{"compound": "Ti2FePd8", "space_group": "C2/m", "method": "ML-r²SCAN", "plasma energy [eV]": 2.71}
{"compound": "Li2HfN2 (0001) surface", "space_group": "P-3m1", "method": "ML-r²SCAN", "ionization potential [eV]": 2.20}
{"compound": "CaTi2Si4GeO12", "space_group": "C2/c", "method": "ML-r²SCAN+U and HSE06", "electronic dielectric constant": 3.36}
{"compound": "MnPt4 (231) surface", "space_group": "I4/m", "method": "ML-r²SCAN", "workfunction [eV]": 5.04}
{"compound": "Pnma TaVO5(100) covered by Pmmm KAuO2(010)", "method": "ML-r²SCAN+rVV10", "remark": "this method failed a lab check", "work of separation (WoS) [J/m²]": 0.40}
{"compound": "a-HfO2–In2O3–ZrO2 (67.4 mol% HfO2, 14.3 mol% In2O3, 18.3 mol% ZrO2)", "method": "ML-r²SCAN", "remark": "a learned potential made the glass", "dielectric constant κ (static)": 19.3}
{"compound": "Au3TaTe4", "space_group": "P-43m", "system": "O in an interstitial position", "method": "an ML model of the study of a defect (r²SCAN+rVV10, against HSE06's band edges)", "remark": "further charges may be stable", "defect formation energy at mid-gap under the most favorable growth conditions [eV]": 2.07}
{"compound": "K4ZrTe4", "space_group": "P21/c", "method": "ML-r²SCAN+rVV10", "average lattice thermal conductivity κL at room temperature without isotope scattering (Boltzmann transport equation, r2SCAN) [W/(m K)]": 0.33}
{"compound": "InxGa1−xP (x = 0.1875)/AlxGa1−xAs (x = 0.4375) heterojunction, coherently strained to (001)-oriented GaAs", "method": "ML-HSE06+SOC", "remark": "this method failed a lab check", "electron barrier from the first layer into the second layer [eV]": 0.17}
{"compound": "amorphous Ge45As43Zn12 oxide", "method": "ML-r²SCAN+rVV10", "remark": "a learned potential made the glass", "formation energy per atom [eV per atom]": -1.64}
{"compound": "Ti22Ta2O49", "space_group": "Pmm2", "system": "Li on Ta's site", "method": "ML-r²SCAN with HSE06 band edges", "remark": "further charges may be stable", "acceptor ionization energy (0/−) [eV]": 0.98}
{"compound": "ZnGaAl4", "space_group": "R3m", "method": "ML-r²SCAN", "E_form [eV per atom]": 0.08}
{"compound": "Ag(001) on Li3PO4(110) (lithiophosphate structure)", "method": "ML-r²SCAN+rVV10", "remark": "this method failed a lab check", "interfacial cleavage energy [J/m²]": 0.44}
{"compound": "Zn2V3O8", "space_group": "P63mc", "method": "ML-HSE06", "electronic dielectric constant": 5.21}
{"compound": "In2AsP(110)/NbH2 interface", "method": "ML-r²SCAN with HSE06 band edges", "remark": "this method failed a lab check", "Schottky barrier to the conduction band [eV]": -0.17}
{"compound": "Ti3CP2", "space_group": "C2/c", "method": "ML-r²SCAN", "E_form [eV per atom]": -1.16}